Estimates, from a fitted model

Columns: ML-estimated highest optical phonon frequency [meV]; ML-estimated bulk modulus K [GPa]; ML-estimated Debye temperature [K]; ML-estimated formation enthalpy [eV/atom]; ML-estimated melting point [K]
Cu3SeS3Cl: 48, 60, 259, -0.34, 871
V3Ta0.85Nb0.15O6 (R3): 91, 176, 512, -2.7, 2060
Mo2O23P4Pd3Sr3: 150, 65, 345, -2.3, 1307
Rb2Sm2Ti3O10: 100, 112, 445, -3.3, 1757
Dy2Ta2Tl2Ge6S21: 59, 31.4, 223, -0.9, 1172
LiSc3SbF15: 85, 27.1, 361, -3.6, 1053
LiBr2: 38, 14.8, 164, -1.2, 513
YbV2BO8: 150, 118, 457, -2.9, 1695
Rb2Mo2Se3O16: 130, 27.9, 266, -1.4, 800
Hf0.9Zr0.1C: 72, 240, 572, -1.1, 3904
Ge0.74V0.126P0.084O2: 140, 70, 428, -2.0, 1255
Ca1.9Mn0.1CdO2Br2: 63, 52, 263, -2.4, 1355
In0.18Si0.02Sn0.4TePb0.4: 8.4, 36.8, 169, -0.34, 980
MoNiSn (F-43m): 30, 155, 320, -0.06, 1460
CaPdWO6: 95, 108, 380, -2.0, 1581
AsSbBr6: 31, 9.5, 121, -0.54, 375
Cs3Gd2Be2I13: 39, 11.9, 107, -1.4, 833
BaLa6SeI12: 22, 23.4, 136, -1.8, 1192
K2Li7N2Br3: 76, 25.1, 299, -1.0, 880
Pt0.988Bi0.012: 23, 284, 229, 0.02, 1949
Sr2Fe0.2Ni0.8TeO6: 94, 142, 399, -2.3, 1786
EuSb1.8Bi0.2O4: 86, 42.7, 233, -2.1, 1202
BiBr7Fe3Se: 35, 19.1, 144, -0.70, 755
Cs2IrN2: 130, 27.1, 146, -0.18, 964
Fe3Ca2TaN4: 89, 139, 417, -0.9, 1743
Ti4.1Fe0.9Sn3: 38, 116, 339, -0.44, 1582
Mn2Re2O7: 88, 178, 459, -1.9, 1614
BeSiAs2: 69, 87, 457, -0.29, 1697
LaSeI (Pmmn): 23, 27.6, 159, -2.0, 1486
HGaS2: 210, 32.4, 306, -0.68, 849
K2PdOs2: 48, 41.7, 164, 0.21, 1095
Rb2BeBr4: 56, 13.2, 137, -1.8, 750